Output of a DFT surrogate for real and hypothetical materials

Calculations on monoclinic TiGe(PO4)2 (space group #12) with ML-r²SCAN + spin-orbit coupling yield a valence spin splitting of 0.00 meV.
With ML-r²SCAN+rVV10, we obtain for Ba2SrY2As4 (space group C2/m) (at 300 K) a lattice thermal conductivity of 2.32 W/(m K).
With ML-r²SCAN+rVV10, we obtain for the (20-21) surface plane of hexagonal Fe2GaTe (space group #189) a tensile surface stress averaged over directions of 0.29 N/m.
With ML-r²SCAN shifted to the HSE06 gap + spin-orbit coupling, we obtain for K4Li2MgBr8 (space group P-42m) a refractive index at 589 nm of 1.70.
With ML-r²SCAN+U+rVV10 shifted to the HSE06 gap, we obtain for triclinic TlHgFe2Br8 (space group #2) a direct absorption at 589 nm of 0.7 per μm.
Calculations on PuMg (space group P4/mmm) with ML-r²SCAN yield an interband ε2 (1.5 eV) of 27.4.
Calculations on LaCdCu (space group P-62m) with ML-r²SCAN yield a lead of parallel spins over the best other order of 1 meV per magnetic atom.
With ML-r²SCAN+rVV10 shifted to the HSE06 gap, we obtain for CaSrZnP2 (space group Cmc21) an onset of direct absorption at 1 per μm of 1.80 eV.
Calculations on tetragonal NbZn50CuAu8 (space group #118) with ML-r²SCAN yield an absorption of a small sphere in water (700 to 1350 nm) of 2.38 μm²/μm³.
Calculations on trigonal Tl2Pb2Si2O7 (space group #164) with ML-r²SCAN + spin-orbit coupling yield a r2SCAN gap with the coupling of 2.92 eV.
Calculations on Hf2TiO6 (space group P42/mnm) with ML-r²SCAN yield a Young's modulus of 289 GPa.
With ML-HSE, we obtain for orthorhombic Mg2TaN3 (space group #36) a refractive index of 2.17.